Machine-learning estimates, not calculations

formula; functional; remark; result
Pm-3m HoMg(110) on Pn-3m Cu2O(110); ML-predicted r2SCAN+rVV10; this method failed a lab check: work of separation; separation work 3.28 J/m²
film of Al(100) on KGa3(112); ML-predicted r2SCAN+rVV10; this method failed a lab check: work of separation; separation work 1.4 J/m²
film of Ba2ZnN2(110) on Ge(100); ML-predicted r2SCAN+rVV10; -; separation work 1.25 J/m²
film of SrNb4O6(001) on BaHfN2(001); ML-predicted r2SCAN+rVV10; this method failed a lab check: work of separation; separation work 2.56 J/m²
film of MgS(100) on MgTe(11-20); ML-predicted r2SCAN+rVV10; -; separation work 0.29 J/m²
film of Cu3Al(100) on IrF3(10-14); ML-predicted r2SCAN+rVV10; this method failed a lab check: work of separation; separation work 2.88 J/m²
film of Pt2B(10-10) on NaNO3(0001); ML-predicted r2SCAN+rVV10; this method failed a lab check: work of separation; separation work 0.53 J/m²
Rh(111) on BeO(10−10) (wurtzite structure); ML-predicted r2SCAN+rVV10; this method failed a lab check: a work of adhesion's change between two substrates; ideal work of separation (W_sep) 0.95 J/m²